Surrogate-model predictions

Formula & Functional & Remark & Work of separation [J/m2] \\
\hline
yttrium disilicide (11-20) [P6/mmm]/NbRu (101) [P4/mmm] interface & estimated r²SCAN+rVV10 & - & 3.12 \\
copper germanium telluride (010) [Imm2]/rubidium bromide (110) [Fm-3m] interface & estimated r²SCAN+rVV10 & this method failed a lab check: work of separation & 0.22 \\
osmium (0001)/molybdenum diboride (01−12) (rhombohedral molybdenum diboride structure) stack & estimated r²SCAN+rVV10 & this method has passed no lab check, and failed one on pairs that react & 4.07 \\
Fm-3m Ag(100) on Pn-3m Cu2O(110) & estimated r²SCAN+rVV10 & this method failed a lab check: work of separation & 1.8 \\
copper (110) [Fm-3m]/Ge4As2Te7 (0001) [R-3m] interface & estimated r²SCAN+rVV10 & this method failed a lab check: work of separation & 1.44 \\
aluminum antimonide (111)B [F-43m]/cadmium selenide (0001)B [P6_3mc] interface & estimated r²SCAN+rVV10 & - & 1.05 \\
Pm-3m HoRh(111) on Fd-3m LaPt2(111) & estimated r²SCAN+rVV10 & - & 3.14 \\
I4/mmm WSi2(101) on P4/mmm NbIr(100) & estimated r²SCAN+rVV10 & - & 4.69 \\
PrCd (110) [Pm-3m]/YIr2 (111) [Fd-3m] interface & estimated r²SCAN+rVV10 & - & 2.99 \\
sodium (110)/nickel monosilicide (111) (MnP structure) stack & estimated r²SCAN+rVV10 & this method has passed no lab check, and failed one on pairs that react & 1.46 \\
Pm-3n Mo3Ga(110) on Pnma Sr3SiO(010) & estimated r²SCAN+rVV10 & this method failed a lab check: work of separation & 1.87 \\
Pnma CoB(001) on Pn-3m Cu2O(111) & estimated r²SCAN+rVV10 & this method failed a lab check: work of separation & 2.88 \\
I4/m Nb5Se4(110) on Fd-3m Ge(100) & estimated r²SCAN+rVV10 & this method failed a lab check: work of separation & 1.03 \\
TaNi2 (001) [I4/mmm]/ytterbium (111) [Fm-3m] interface & estimated r²SCAN+rVV10 & - & 3.26 \\
iron(II,III) oxide (100) [Fd-3m]/Pb2OClF (111) [Cmme] interface & estimated r²SCAN+rVV10 & this method failed a lab check: work of separation & 0.85 \\
YZn (110) [Pm-3m]/tribarium silicate (001) [I4/mcm] interface & estimated r²SCAN+rVV10 & this method failed a lab check: work of separation & 1.22 \\
hafnium diboride (0001) [P6/mmm]/PrPt2 (110) [Fd-3m] interface & estimated r²SCAN+rVV10 & - & 4.66 \\
I4/mcm Hf2Ge(112) on F-43m CdTe(111)A & estimated r²SCAN+rVV10 & this method failed a lab check: work of separation & 1.55 \\
lanthanum oxyselenide (0001) [P-3m1]/lead sulfide (111) [Fm-3m] interface & estimated r²SCAN+rVV10 & - & 0.48 \\
Pm-3m LaCd(100) on P6422 TaSi2(10-10) & estimated r²SCAN+rVV10 & - & 3.32 \\
calcium bromide (110) [Pnnm]/neodymium oxysulfide (0001) [P-3m1] interface & estimated r²SCAN+rVV10 & - & 0.36 \\
LiPd (0001) [P-6m2]/zinc tin arsenide (110) [I-42d] interface & estimated r²SCAN+rVV10 & this method failed a lab check: work of separation & 1.91 \\
scandium diboride (11-20) [P6/mmm]/zirconium silicon selenide (001) [P4/nmm] interface & estimated r²SCAN+rVV10 & - & 1.1 \\
Pd3Sn (111) [Pm-3m]/RuGa2 (010) [Fddd] interface & estimated r²SCAN+rVV10 & this method failed a lab check: work of separation & 3 \\
Fm-3m LaMg3(111) on I4/mcm CsN3(110) & estimated r²SCAN+rVV10 & this method failed a lab check: work of separation & 0.5 \\
Ba3As2O8 (01-12) [R-3m]/lanthanum rhodate (001) [Pnma] interface & estimated r²SCAN+rVV10 & - & 1.4 \\
chromia (10-11) [R-3c]/strontium hafnate (001) [Pnma] interface & estimated r²SCAN+rVV10 & - & 1.88 \\
PaAs (100) [Fm-3m]/trititanium aluminide (0001) [P6_3/mmc] interface & estimated r²SCAN+rVV10 & - & 2.9 \\
copper monotelluride (001) [Pmmn]/molybdenum dioxide (100) [P4_2/mnm] interface & estimated r²SCAN+rVV10 & - & 0.33 \\
cadmium (0001)/C-ended Ti3AlC (111) (antiperovskite structure) stack & estimated r²SCAN+rVV10 & this method has passed no lab check, and failed one on pairs that react & 1.88 \\
RbTmO2 (0001) [R-3m]/Ba5Ta4O15 (0001) [P-3m1] interface & estimated r²SCAN+rVV10 & - & 0.66 \\
scandium trialuminide (111) [Pm-3m]/Ti3AlC (111) [Pm-3m] interface & estimated r²SCAN+rVV10 & - & 3.94 \\